Estimates, from a fitted model

For each compound: ML-estimated Debye temperature θ_D [K]; ML-estimated thermal conductivity [W/mK]
Te0.5La0.5Cu0.97Sb2 = 230 9.3
Be(SbO3)2 = 630 33.9
Bi2Rh3.5Se1.6S0.4 = 200 2.15
K3Zn2SbH2O7 = 340 1.61
LuAlFe4 = 370 14.2
Ga2B = 400 48.9
SmN2Ge2 = 390 7.3
ScGe0.3Si0.7 = 500 24.1
LaPdPt2N = 220 13.8
HfSbRu (P-62m) = 250 7.4
Ni4Sb8.92Sn3.08 = 230 19.5
Y2In5 = 210 36.9
H4C8SeI2F4 = 160 1.62
V20.4Ru0.855Rh4.845Ge3.9 = 460 11.8
GaCoSn2 = 290 20.1
Cd0.2Mn0.8Bi = 160 8.7
YbAl = 250 20.7
CaPt0.97Pd0.03As = 250 12.1
Cr0.86Ru0.14 = 530 14.4
PSe1.8Te0.2 = 150 1.50
Ba0.31K0.69SbO3 = 480 3.16
NbGaPd = 330 11.9
Zr2SN = 510 28.2
Cu13Y = 330 90
Mo2AgP3 = 400 7.9
SrIr2P2 = 270 4.33
Sm6Ti6Mn2O25 = 510 1.80
PrEuPRh3 = 250 14.3
VRhGe = 400 8.7
Hf0.85Lu0.15SnPd = 300 3.48
SrPNi3 = 290 17.2
KHf18Y14O40 (P-6m2, #187) = 440 3.97